compound  space group  theory  Drude plasma energy ħΩ_p [eV]
Pd6Al2Si  Fm-3m  ML-DFT-r2SCAN  4.9